Estimated by a model fitted to DFT

When Al replacing a Ga atom paired with a H interstitial in CuAu-I ordered InGaAs2 [P-4m2] (an ordered alloy) is calculated with surrogate HSE06, the energy lowering upon pairing, Al_Ga(0) + H_i(+1) → Al_Ga–H_i(+1) is 0.06 eV.

We ran estimated HSE06 on Ba on B's site next to Be on B's site in c-BN and found that its binding energy for Ba_B(+1) + Be_B(-1) + h⁺ → Ba_B–Be_B(+1) is 1.67 eV.

When a N_C substitution paired with an extra, interstitial chlorine atom in 4H-SiC [P63mc] is calculated with estimated HSE06, the binding energy (Fermi level at the valence band's top) is -0.26 eV.

We ran surrogate HSE06 on manganese substituting for hafnium beside fluorine at an oxygen site in Hf0.5Zr0.5O2 in hafnia's polar orthorhombic form, with Hf and Zr in alternate (001) planes and found that its binding energy (positive if they attract) (F_O(+1) + Mn_Hf(-2) → F_O–Mn_Hf(-1)) is 0.63 eV.

When a complex of a single Ta atom replacing Al and Si at a site normally held by Al at nearest-neighbour separation in wurtzite AlN is calculated with estimated HSE06, the binding energy for E_F pinned at the conduction band's bottom is 1.37 eV.

We ran estimated HSE06 on Si at a site normally held by Zr and the In_Zr substitutional defect on neighbouring sites in monoclinic ZrO2 [P21/c] and found that its binding energy (positive if they attract) (Fermi level at mid-gap) is 0.37 eV.

When the Sn_In-Cr_i complex in bixbyite In2O3 [Ia-3] is calculated with ML-estimated HSE06, the neutral binding energy is 0.07 eV.

We ran ML-predicted HSE06 on the nearest-neighbour configuration of a vacancy left by a missing Ga atom and Se on the As sublattice in zinc-blende GaAs and found that its binding energy (positive if they attract) (between neutral defects) is 2.01 eV.